Estimates for ideal, clean interfaces

According to ML-r²SCAN+rVV10, RuB2(110) on a ZrGe(110) substrate has a work of separation (WoS) of 2.99 J/m^2.

According to ML-r²SCAN+rVV10, AgMg(110) on Pt-ended PtCoO2(0001) (delafossite structure) (remark: this method has passed no lab check, and failed one on pairs that react) has an interfacial cleavage energy of 4.3 J/m^2.